Please note that all values here are machine-learned estimates of the indicated method's results, not actual calculations or measurements. Some random noise has been added.

Q: What is the surrogate HSE06 association energy (energy released on pairing, with all species neutral) for Be on the Si sublattice as a nearest neighbour of P substituting for C in 4H-SiC? A: 3.9 eV.
The short answer is that the surrogate HSE06 binding energy (energy released when two neutral defects form a neutral pair) for Ba substituting for Si in the first coordination shell of a single Ge atom replacing Si in SiC (F-43m) is -0.15 eV.
This section concerns Si occupying one Al site as a nearest neighbour of W on the Al sublattice in θ-Al2O3, whose neutral-state binding energy in surrogate HSE06 is 0.1 eV.
Turning to a complex of the Mn interstitial and Te occupying one C site at nearest-neighbour separation in C (Fd-3m), the surrogate HSE06 neutral-pair binding energy amounts to 1.31 eV.
Method: surrogate HSE06; property: binding energy (neutral pair relative to its separate neutral parts, positive if bound); structure: a single Al interstitial directly beside the Cl-on-C substitution in 4H-SiC; value: -0.2 eV.
Note on the As_P substitutional defect with C substituting for P as its nearest neighbour in GaP: pair stabilization energy (energy saved by combining two neutral defects into a neutral complex) with surrogate HSE06 is 0.4 eV.
Within the surrogate HSE06 approximation, the pairing energy (isolated neutral defects minus neutral pair, positive if bound) for crystalline InGaZnO4, with Ga and Zn ordered in rows containing an interstitial Sc atom and the Al_Ga substitutional defect as nearest neighbours takes the value 1.3 eV.
Result for α-Al2O3 containing a single F atom replacing O and B on the Al sublattice as nearest neighbours, surrogate HSE06 level, defect-pair binding energy (all species neutral, positive for attraction): 1.9 eV.
Going by surrogate HSE06, the defect-pair binding energy for the Si-on-Te substitution adjacent to an interstitial N atom in ZnTe (remark: all defects neutral) should be 3.24 eV.
For the La_Zr substitutional defect in the first coordination shell of the Ti interstitial in zircon, ZrSiO4 (remark: all defects neutral), the defect-defect binding energy expected from surrogate HSE06 is about 5.6 eV.
Q: What is the surrogate HSE06 binding energy (neutral pair relative to its separate neutral parts, positive if bound) for one Bi atom in place of a host Ga atom in the first coordination shell of the F_O substitutional defect in InGaZnO4 (P2/m)? A: 0.97 eV.
